Properties predicted by machine learning for possibly hypothetical materials

According to ML-r2SCAN+rVV10, Ia-3 Ho2O3(100) on Fm-3m Cu(110) (remark: this method failed a lab check) has a work of separation of 1.7 J m-2.